# Approximate values from a learned model (not calculations)

When palladium (111) deposited on barium sulfate (001) is calculated with ML-r2SCAN+rVV10 with HSE06 band edges, the Schottky barrier to the conduction band is 4.71 eV.

We ran ML-r2SCAN+rVV10 with HSE06 band edges on the rhombohedral TiNb3O6 (10-11)/cubic indium arsenide (110) interface and found that its valence band lineup (TiNb3O6 measured from InAs) is -0.31 eV.

When AgMo2O7 (P-421m) (at 300 K) is calculated with ML-r2SCAN+U, the lattice contribution to thermal conductivity in the isotopically pure limit is 1.27 W/m·K.

We ran an ML model of the study of a defect (r2SCAN, against HSE06's band edges) on Mg in an interstitial position in K2AgSb (Cmcm) (remark: further charges may be stable) and found that its defect formation enthalpy at mid-gap E_F under the growth conditions most favourable to the defect is 1.88 eV.

When Ca3ScAsO7 (I4mm) is calculated with ML-DFT-HSE06, the ΔE_f is -2.65 eV per atom.

We ran ML-r2SCAN with HSE06's shift on a-Ba9S11Sb14Se66 (remark: a learned potential made the glass; this method failed a lab check) and found that its estimated optical band gap (Tauc) is 1.45 eV.

When La3Rh2 (P4/mbm) is calculated with ML-DFT-r2SCAN, the ΔE_f is -0.63 eV per atom.

When ZrSe3 (Cmcm) is calculated with ML-r2SCAN+rVV10 (remark: without LO-TO splitting), the highest-frequency Γ mode without LO–TO splitting is 298 cm-1.

We ran ML-r2SCAN+U on NaMoF6 (C2/m) and found that its electron band mass is 19.2 m₀.

When the single-layer bismuth oxyiodide/gold (111) interface is calculated with ML-r2SCAN+rVV10, the work of separation without relaxation is 0.43 J/m2.

We ran ML-r2SCAN+U, with HSE06's ε∞ on RbCr(SeO4)2 (C2/m) and found that its ε(0) is 6.7.

When AgBr·2H2O (P21/c) is calculated with ML-r2SCAN and r2SCAN+rVV10, the ε(0) is 6.45.

We ran ML-r2SCAN+rVV10 on the single-layer palladium diselenide/chromium (100) interface and found that its work of separation without relaxation is 5.95 J/m2.

We ran ML-DFT-r2SCAN on Zr2NbC3 (Fddd) and found that its ΔE_f is -0.91 eV per atom.

When CrCu7 (Fm-3m) is calculated with ML-DFT-r2SCAN, the unscreened plasma frequency is 4.68 eV.

We ran ML-DFT-r2SCAN on a (221) slab of Fe2ReB2 (P4/mbm) and found that its workfunction is 4.85 eV.